* monoclinic CaB<sub>2</sub>S<sub>4</sub> in Cc, no. 9: ML-DFT (r2SCAN) largest squared thickness coupling factor 7.82 %
* Sc3CoRh2 in Cmmm: ML-DFT (r2SCAN) volume dependence of the magnetic moment, ∂ln m/∂ln V 2.15
* monoclinic Pt<sub>4</sub>Ni<sub>2</sub>Cu<sub>3</sub> in C2/m, no. 12: ML-DFT (r2SCAN) cohesion energy calculated with SO coupling 4.72 eV/atom
* cubic Sn<sub>2</sub>Ni<sub>3</sub>Ga<sub>2</sub>In<sub>4</sub>Th<sub>7</sub>Sr<sub>2</sub> in F-43m, no. 216: ML-DFT (r2SCAN) elastic stiffness constant C<sub>44</sub> 39.8 GPa